Surrogate-model predictions

formula; symmetry; case; functional; remark; result
SiGe, ordered as zinc blende (the real alloy is random); -; nearest-neighbor pair of Se substituting for Si and C in place of one Si atom; estimated HSE06; -; binding energy with the Fermi level at the conduction band's bottom 0.23 eV
4H-SiC; -; first-neighbour pair formed by a single Pt atom replacing Si and Fe substituting for Si; estimated HSE06; -; binding energy (positive if they attract) (Fe_Si(-1) + Pt_Si(-1) → Fe_Si–Pt_Si(-2)) 0.05 eV
beta-Ga2O3; C2/m; 1NN complex of the Y_Ga substitutional defect with one Re atom in place of a host Ga atom; ML-predicted HSE06; -; binding energy (positive if they attract) (Re_Ga(+2) + Y_Ga(0) → Re_Ga–Y_Ga(+2)) 0.06 eV
monoclinic HfO2; -; complex of substitutional barium on the hafnium sublattice and a carbon atom at an interstitial site; ML-predicted HSE06; shallow levels aren't counted; thermodynamic -2/-3 level above the valence band 4.2 eV
sapphire (Al2O3); -; Fe at an Al site paired with a N atom at an interstitial site; surrogate HSE06; shallow levels aren't counted; +3/+2 transition level relative to the CBM (downward) 7.88 eV
SnO2; P42/mnm; interstitial iodine diffusion, rutile, charge -1; ML-predicted r2SCAN; -; migration barrier 0.62 eV
β-Si3N4; -; O_N-V_N pair with charge 0; surrogate HSE06; -; hopping barrier for long-range diffusion 5.17 eV
silicon; -; nearest-neighbor pair of a hydrogen atom at an interstitial site and a Se_Si substitution; ML-estimated HSE06; shallow levels aren't counted; position of the +1/0 level above the VBM 1.04 eV
hexagonal La2O3; -; Ni occupying one La site adjacent to one I atom in place of a host O atom; estimated HSE06; shallow levels aren't counted; thermodynamic charge transition level (-2/-3) from the valence band 5.16 eV
NiSi2; Fm-3m; vacancy-mediated As diffusion, fluorite-type, on Ni's site, paired with a vacancy of Ni; ML-r2SCAN; -; migration energy 3.16 eV
h-BN; P63/mmc; Li at a site normally held by B adjacent to N at a site normally held by B; surrogate HSE06; -; neutral binding energy 3.37 eV
LaAlO3; R-3c; vanadium migration by the interstitial mechanism, rhombohedral, charge +3; ML-DFT-r2SCAN; -; migration barrier 2.18 eV
hafnon, HfSiO4; -; interstitial Fe with charge +1; surrogate r2SCAN; -; kinetic barrier to long-range diffusion 0.52 eV
zinc-blende ZnS; -; substitutional Mg on the Zn site next to the Te_S substitutional defect; estimated HSE06; -; fixed-charge binding energy for Mg_Zn(0) + Te_S(0) → Mg_Zn–Te_S(0) 0.02 eV
monoclinic ZrO2; -; Ca in place of one Zr atom paired with substitutional W on the Zr sublattice; ML-predicted HSE06; -; neutral-state association energy 5 eV
tetragonal SrTiO3; -; Lu interstitial in charge state +3; ML-predicted r2SCAN; -; migration barrier 1.97 eV
zinc-blende GaAs; -; substitutional Ga on the As site immediately neighbouring Mg substituting for Ga; estimated HSE06; shallow levels aren't counted; 0/-1 thermodynamic level (from VBM) 0.54 eV
TiO2; I41/amd; +3 state of F(O) diffusing via V(O), anatase; estimated HSE06; -; migration barrier 1.3 eV
Hf0.5Zr0.5O2 in hafnia's polar orthorhombic form, with Hf and Zr in alternate (001) planes; -; C_Zr-Na_Zr complex; ML-predicted HSE06; -; binding energy of the pair in charge state -7 -1.08 eV
bixbyite In2O3; -; mobile interstitial H with charge -1; ML-estimated HSE06; -; migration barrier 1.42 eV
diamond-cubic Ge; Fd-3m; nearest-neighbour configuration of the Ti_Ge substitutional defect and Sb substituting for Ge; surrogate HSE06; -; complex binding energy with E_F at mid-gap 0.13 eV
α-quartz SiO2; P3221; substitutional sodium on the silicon sublattice paired with substitutional yttrium on the silicon sublattice; ML-predicted HSE06; shallow levels aren't counted; ε(-2/-3) above the valence band maximum 4.74 eV
crystalline InGaZnO4, with Ga and Zn ordered in rows; -; Al_Ga-Si_O pair; estimated HSE06; -; equilibrium binding energy at the valence band's top 0.46 eV
litharge-type SnO; -; F atom at an interstitial site beside Fe substituting for Sn; ML-predicted HSE06; -; pair binding energy at total charge +1 0.33 eV
cubic calcium fluoride; -; S on the F site complexed with vanadium at an interstitial site; estimated DFT-HSE06; -; E_bind (isolated defects minus complex) for (S_F–vanadium_i)′′ from S_F′ + vanadium_i′ 0.2 eV
zinc-blende InP; -; nearest-neighbor pair of Ga substituting for P and a Cl_P substitution; estimated HSE06; -; charge-neutral pair binding energy 1.67 eV
wurtzite ZnO; -; Co_i interstitial beside a Si atom occupying an O site; ML-HSE06; -; energy gain upon Si_O(0) + Co_i(+2) → Si_O–Co_i(+2) 0.91 eV
2H-MoS2; P63/mmc; Al on Mo's site next to Mn on Mo's site; ML-estimated HSE06; shallow levels aren't counted; thermodynamic 0/-1 level above the valence band 0.2 eV
sphalerite ZnSe; -; S on the Se sublattice next to Al occupying one Zn site; ML-HSE06; -; binding energy (positive if they attract) (Al_Zn(+1) + S_Se(0) → Al_Zn–S_Se(+1)) 0.13 eV
orthorhombic YF3; -; interstitial Ge in the 0 charge state; ML-HSE06; -; migration enthalpy 0.61 eV
cubic Y2O3; Ia-3; As on O's site next to interstitial Cl; ML-HSE06; -; binding energy evaluated at the conduction band's bottom 0.24 eV
diamond; -; Pd occupying one C site next to the Al_C substitutional defect; ML-predicted HSE06; -; binding energy (positive if they attract) (Al_C(+1) + Pd_C(+1) → Al_C–Pd_C(+2)) 4.02 eV